Estimates from a network trained on simulations for materials that may not exist (not first-principles results):

At the ML-r²SCAN+U level, the rubidium thallium vanadium selenide RbTlV2Se6 (R-3m) shows a d(log moment)/d(log volume) of 0.4.